Values estimated by a neural network.

Zn25Cu8Ni12 [I4/mmm] / ML-r²SCAN / Poisson ratio: 0.34
Sc<sub>2</sub>MgMo [P4/mmm] / ML-r²SCAN / Poisson ratio: 0.30
Rh<sub>4</sub>IrNb<sub>5</sub> [P4/mmm] / ML-r²SCAN / Poisson ratio: 0.35
Rb<sub>2</sub>PtBr<sub>6</sub> [Fm-3m] / ML-r2SCAN+rVV10 / Poisson ratio: 0.27
SrMnSnS<sub>4</sub> [Imma] / ML-r²SCAN / Poisson ratio: 0.37
ScHfOs<sub>2</sub> [Fm-3m] / ML-r²SCAN / Poisson ratio: 0.29
AcCaNi<sub>2</sub>Sn<sub>4</sub> [P4<sub>2</sub>/mmc] / ML-r²SCAN / Poisson ratio: 0.29
MgFeNi4Al2 [P4/mmm, No. 123] / ML-r²SCAN / Poisson ratio: 0.31
Y<sub>3</sub>Zn<sub>2</sub>Te<sub>4</sub> [P2<sub>1</sub>/m] / ML-r²SCAN / Poisson ratio: 0.27
Na<sub>3</sub>Nd<sub>3</sub>Pt<sub>4</sub>C<sub>2</sub>O<sub>18</sub> [Pmc2<sub>1</sub>] / ML-r2SCAN+rVV10 / Poisson ratio: 0.31
Hf<sub>3</sub>Pd<sub>12</sub>Cu [P4/mmm] / ML-r²SCAN / Poisson ratio: 0.32
TaAsSe<sub>4</sub> [C2/m] / ML-r2SCAN+rVV10 / Poisson ratio: 0.23
Bi<sub>3</sub>Se<sub>4</sub>F [Cc] / ML-r²SCAN / Poisson ratio: 0.29
Ni<sub>8</sub>GeAu<sub>2</sub> [C2/m] / ML-r²SCAN / Poisson ratio: 0.36
CaNiRuGa2 [I-4m2] / ML-r²SCAN / Poisson ratio: 0.31
VMo<sub>3</sub>As<sub>4</sub> [P2] / ML-r2SCAN+rVV10 / Poisson ratio: 0.25
Ba<sub>6</sub>HfS<sub>8</sub> [P42<sub>1</sub>2] / ML-r²SCAN / Poisson ratio: 0.28
MgSc<sub>6</sub>Se<sub>8</sub> [Fm-3m] / ML-r²SCAN / Poisson ratio: 0.23
Cr<sub>3</sub>Te<sub>8</sub>Pt<sub>9</sub>S<sub>8</sub> [C2/m] / ML-r²SCAN / Poisson ratio: 0.32
N<sub>2</sub>TiCo<sub>2</sub> [P4/mmm] / ML-r²SCAN / Poisson ratio: 0.28
Ca<sub>4</sub>In<sub>2</sub>Al [R-3m] / ML-r²SCAN / Poisson ratio: 0.23
MgGaB<sub>4</sub> [Cmmm] / ML-r²SCAN / Poisson ratio: 0.21
YPt9Ga2 [P4/mmm] / ML-r²SCAN / Poisson ratio: 0.35
Ga<sub>2</sub>TiSn [I4/mmm] / ML-r²SCAN / Poisson ratio: 0.27
RbVH3BP2O10 [C2/c] / ML-r2SCAN+U / Poisson ratio: 0.23
Ca<sub>2</sub>Pd<sub>3</sub> [Cmcm] / ML-r²SCAN / Poisson ratio: 0.35
MnAu<sub>8</sub> [I4/mmm] / ML-r²SCAN / Poisson ratio: 0.43
Mg4Al12Zn3Cu5 [I4/mmm] / ML-r²SCAN / Poisson ratio: 0.30
Sr<sub>4</sub>Ca<sub>2</sub>YF<sub>15</sub> [P2<sub>1</sub>] / ML-r²SCAN / Poisson ratio: 0.29
Ag7VF12 [R-3] / ML-r²SCAN / Poisson ratio: 0.44
LaCuSi<sub>2</sub> [P4/mmm] / ML-r²SCAN / Poisson ratio: 0.23
Zr<sub>2</sub>Ni<sub>2</sub>Au [P4/mbm] / ML-r²SCAN / Poisson ratio: 0.32